Approximate values from a learned model for known or invented materials (not first-principles results).

When Ca5As8 (No. 12) is calculated with ML-r2SCAN+rVV10 shifted to the HSE06 gap, the direct absorption at 589 nm is 12.9 per μm.
We ran ML-DFT-r2SCAN on Ba2Ru2S3Ni4 (No. 187) and found that its Poisson ratio is 0.315.
We ran ML-r2SCAN+U on Ni2S3O8 (No. 139) and found that its log moment slope with log volume is 0.00.
When SnGa8Al2 (No. 12) is calculated with ML-DFT-r2SCAN, the interband ε2 (1.25 eV) is 63.
When Na2LiBiCl6 (No. 146) is calculated with ML-DFT-r2SCAN, the r2SCAN gap without the coupling is 4.39 eV.
When Ta2Nb2AlGaPt2 (P21/m) is calculated with ML-DFT-r2SCAN, the Poisson ratio is 0.333.
When Ca2Ga2Ge2Pt3Rh (No. 160) is calculated with ML-DFT-r2SCAN, the interband ε2 (1.25 eV) is 24.8.
When MgZnTe2 (No. 160) is calculated with ML-r2SCAN+rVV10, the estimated gap slope with log volume is -3.77 eV.
When C vacancy in CaC2O4 (P21/c) is calculated with ML-r2SCAN with HSE06 band edges (remark: further charges may be stable), the transition level below conduction band (+1/0) is 4.01 eV.
We ran ML-r2SCAN+rVV10 shifted to the HSE06 gap on K3RbAg2As2 (No. 6) and found that its efficiency of an ideal solar cell 0.5 μm thick by direct absorption is 17.2 %.
We ran ML-r2SCAN+U and HSE06 on Pb3GaCr2O8 (No. 1) and found that its largest shear thickness coupling k2 is 14.2 %.
We ran ML-DFT-r2SCAN on BaMg3 (No. 225) and found that its hydrostatic bulk modulus is 24 GPa.
When BaGaSbO (No. 186) is calculated with ML-DFT-r2SCAN, the distance to the next valence band is 0.000 eV.
When Na3Ba2NpS6 (No. 11) is calculated with ML-r2SCAN+rVV10, the widest phonon gap is 13 cm-1.
We ran ML-DFT-r2SCAN on La3BO6 (No. 147) and found that its universal anisotropy index is 0.35.
We ran ML-DFT-r2SCAN on the Sc4Al2O9 (20-1) surface (No. 14) and found that its estimated gap at face is 3.75 eV.